Estimates for ideal, clean interfaces

{"compound": "Na(110)/Ru₂Si(010) interface", "method": "estimated r2SCAN+rVV10", "ideal work of separation (W_sep) [J m-2]": 1.47}
{"compound": "LaZn(110)/Ag₂BaSnS₄(001) interface", "method": "estimated r2SCAN+rVV10", "remark": "this method failed a lab check: work of separation", "ideal work of separation (W_sep) [J m-2]": 1.81}
{"compound": "Cu(100)/YNiSb(110) interface", "method": "estimated r2SCAN+rVV10", "remark": "this method failed a lab check: work of separation", "ideal work of separation (W_sep) [J m-2]": 2.44}
{"compound": "trigonal SiO₂(01-11)/RuAl₂(111) interface", "method": "estimated r2SCAN+rVV10", "ideal work of separation (W_sep) [J m-2]": 2.36}